ML-r²SCAN+rVV10 predicts that Rb2YBi2S7 (C2) has an electron effective mass of 0.92 m_e.
ML-r²SCAN+rVV10 predicts that trigonal C6H5N2O6Na (P-3m1, #164) has an electron effective mass of 4.6 m_e.
ML-HSE06 with spin-orbit coupling where it matters, over all directions gives trigonal BaSiTeO6 (P312, #149) an electron effective mass of 0.58 m_e.
ML-r²SCAN+rVV10 gives orthorhombic thallium yttrium palladium selenide (TlYPdSe3) (Cmcm, #63) an electron effective mass of 0.86 m_e.
ML-r2SCAN gives cubic sodium indium fluoride (Na4InF7) (F-43m, #216) an electron effective mass of 0.67 m_e.
ML-r²SCAN, without spin-orbit coupling, over all directions gives trigonal lithium rhodium tantalum oxide (Li17RhTa18O36) (P-3m1, #164) an electron effective mass of 3.2 m_e.
ML-r²SCAN+rVV10 gives monoclinic V2P2H5C2IO9 (P21/c, #14) an electron effective mass of 23.5 m_e.
ML-r²SCAN+rVV10 gives CH7F5N4Zr (Pnma) an electron effective mass of 13.5 m_e.
ML-r2SCAN gives monoclinic V2O11Se2 (C2/c, #15) an electron effective mass of 4.1 m_e.
ML-r²SCAN+rVV10 gives rhombohedral Tl5BrCl4 (R-3m, #166) an electron effective mass of 0.38 m_e.
ML-r2SCAN gives tetragonal CaCdBeSeO4F4 (I-4m2, #119) an electron effective mass of 0.61 m_e.
ML-r2SCAN gives tetragonal cesium nickel nitride (Cs2NiN4) (I4/mmm, #139) an electron effective mass of 1.67 m_e.
ML-r²SCAN+rVV10 predicts that orthorhombic barium strontium tin sulfide (BaSrSnS4) (Ama2, #40) has an electron effective mass of 0.65 m_e.
ML-r²SCAN+rVV10 predicts that rhombohedral sodium gadolinium telluride (NaGdTe2) (R-3m, #166) has an electron effective mass of 0.55 m_e.
ML-r²SCAN+rVV10 gives Sn4Pb4S3Br10 (C2/m) an electron effective mass of 0.43 m_e.
ML-r2SCAN predicts that triclinic copper zinc yttrium sulfide (Cu6Zn3Y4S12) (P1, #1) has an electron effective mass of 0.73 m_e.
ML-r²SCAN+rVV10 gives triclinic C11H15CuN3O5 (P-1, #2) an electron effective mass of 24.4 m_e.
ML-r²SCAN+rVV10 gives monoclinic Pr4Cl4OF2 (P21/c, #14) an electron effective mass of 2.17 m_e.
ML-r²SCAN+rVV10 predicts that monoclinic (NH4)2KRb(CN)6·2H2O (C2/c, #15) has an electron effective mass of 1.51 m_e.
ML-r²SCAN+rVV10 gives CuPb3H6S3I (P-1) an electron effective mass of 0.45 m_e.
ML-r2SCAN gives Ca2AlNbO6 (R-3) an electron effective mass of 1.66 m_e.
ML-r2SCAN predicts that triclinic rubidium potassium neptunium oxide (Rb2KNpO5) (P1, #1) has an electron effective mass of 34 m_e.
ML-r²SCAN+U gives orthorhombic perovskite AlErO3 an electron effective mass of 1.36 m_e.
ML-r²SCAN+rVV10 predicts that SrHIBr (R3m) has an electron effective mass of 0.59 m_e.
ML-r2SCAN gives triclinic rubidium beryllium zinc oxide (Rb6Be2Zn6O11) (P-1, #2) an electron effective mass of 0.39 m_e.
ML-r2SCAN predicts that orthorhombic Ca3B2As4 (Pnna, #52) has an electron effective mass of 0.86 m_e.
ML-r²SCAN+rVV10 gives cubic silver gallium chromium sulfide (AgGaCr4S8) (F-43m, #216) an electron effective mass of 0.35 m_e.
ML-r²SCAN+U gives orthorhombic VMn2O9Bi2 (Pnma, #62) an electron effective mass of 2.14 m_e.
ML-r²SCAN+rVV10 gives cubic Al2ZnSiRu2O11 (Fd-3m, #227) an electron effective mass of 2.29 m_e.
ML-r2SCAN predicts that monoclinic thallium beryllium fluoride (TlBeF5) (C2/c, #15) has an electron effective mass of 0.78 m_e.
ML-r²SCAN+rVV10 predicts that trigonal potassium indium zinc chloride (KInZnCl6) (P312, #149) has an electron effective mass of 0.71 m_e.
ML-r²SCAN+rVV10 predicts that Tl2LaYS4 (P2/m) has an electron effective mass of 1.05 m_e.